Within ML-r2SCANh, CaGa2O4 (P6_3, #173) (remark: without LO-TO splitting) is found to have an ω_max(Γ) of 801 cm^-1.